Please note that all values here are machine-learned estimates of the indicated method's results, not actual calculations or measurements. Some random noise has been added.

For the segregation energy (energy change on moving the dopant from inside the semiconductor to its most stable interface site) of interstitial nitrogen at an interface site in the amorphous Si$_{0.6}$Ca$_{0.4}$O$_{1.16}$N$_{0.29}$/SiGe(001) stack (remark: an idealized interface; a learned potential made the glass), ML-predicted r²SCAN yields -0.47 eV.
The predicted dopant segregation energy (best interface site relative to the semiconductor interior, negative if the interface is preferred) for the Re (hcp)/Si(110) heterointerface hosting the W_i defect (remark: an idealized interface), using ML-predicted r²SCAN, is -1.9 eV.
Applied to the Ru (hcp)/Si(110) heterointerface hosting the titanium interstitial (remark: an idealized interface), ML-predicted r²SCAN gives the interface segregation energy (referenced to the dopant inside the semiconductor, negative if the best interface site attracts it) as about -2.1 eV.
Q: What is the ML-predicted r²SCAN bulk-to-interface segregation energy for arsenic on a host lattice site sitting between the Zr$_{3}$Cu$_{4}$Si$_{2}$ film and the Si(110) surface (remark: an idealized interface)? A: -1.3 eV.
The table lists the ML-predicted r²SCAN dopant segregation energy (best interface site relative to the semiconductor interior, negative if the interface is preferred) for the YIn$_{3}$/Si(001) interface with zinc on the Si sublattice (remark: an idealized interface) as -2.0 eV.
For an interface between NiGe and Si(110) containing the B_i defect (remark: an idealized interface), the ML-predicted r²SCAN segregation energy is -3.0 eV.
Based on ML-predicted r²SCAN, the interfacial segregation energy (energy at the preferred interface site, taking the semiconductor interior as zero) for carbon substituting for Si at the interface of YIn$_{3}$ on Si(001) (remark: an idealized interface) is estimated at about -0.5 eV.
The ML-predicted r²SCAN best-site segregation energy for the nitrogen-on-Si substitution sitting between the amorphous CaO film and the Si(001) surface (remark: an idealized interface; a learned potential made the glass) is -1.5 eV.
